Machine-learning estimates (not simulated directly)

ScMgRhCu [F-43m]; ML-DFT (r2SCAN); heat of formation: -0.49 eV atom⁻¹
GaTiSbO6 [P42nm]; ML-hybrid DFT (HSE06); high-frequency dielectric constant: 4.53
Ba2NF [Fd-3m], F and N on each other's sites, charge: 0; ML-DFT (r2SCAN); formation energy of a pair of neighbouring anti-site defects: 0.71 eV
glassy La–Mg–O–N (30.9 at.% La, 13.2 at.% Mg, 48.6 at.% O and 7.3 at.% N); ML-r2SCAN with HSE06's shift (remark: a learned potential made the glass; this method failed a lab check); estimated Tauc band gap: 3.27 eV
Zr3Al4Si4 [Immm], Al and Si on each other's sites, charge: 0; ML-DFT (r2SCAN); formation energy of a pair of neighbouring anti-site defects: 0.57 eV
Ni(001)/Al2SiO5(001) (andalusite structure) stack; ML-r2SCAN+rVV10 with HSE06 band edges; Schottky barrier height for electrons: 3.58 eV
Fe8Zn [I4/mmm], (110) surface; an ML model of the study of adsorption in HSE06 (starting from r2SCAN's structures); HSE06-calculated hydrogen adsorption energy ΔE_H: -0.84 eV
C5H8IP3 [P21/c]; ML-r2SCAN+rVV10; heat of formation: -0.08 eV atom⁻¹
PdNb31Li32 [Pm-3m], (100) surface plane; ML-DFT (r2SCAN); γ_surf: 1.03 J/m²
PtZrO4 [I41md]; ML-r2SCAN, quasi-harmonic to first order; average linear CTE at 300 K (r2SCAN): 2.4 ppm/K
glassy B–Ti–O (18.6 at.% B, 17.9 at.% Ti and 63.6 at.% O); ML-r2SCAN+rVV10 (remark: a learned potential made the glass); E-modulus: 74 GPa
crystalline IrMo on amorphous ZrO2; ML-DFT (r2SCAN) (remark: a learned potential made the glass; this method failed a lab check); effective work function: 4.37 eV
HfRu/SiGe(100) interface; ML-r2SCAN with HSE06 band edges (remark: this method failed a lab check); Schottky barrier height for electrons: 0.55 eV
TlMnF4 [C2/c], (100) surface plane; ML-r2SCAN+U; valence band maximum below the vacuum level: 6.09 eV
glassy Al–Si–Zr–Sr–O (28 at.% Al, 5 at.% Si, 4.2 at.% Zr, 1.2 at.% Sr and 61.6 at.% O); ML-r2SCAN+rVV10 (remark: a learned potential made the glass); E-modulus: 134 GPa
Ca2Pd2Sn [C2/c], Sn and Pd on each other's sites, charge: 0; ML-DFT (r2SCAN); formation energy of a pair of neighbouring anti-site defects: 1.19 eV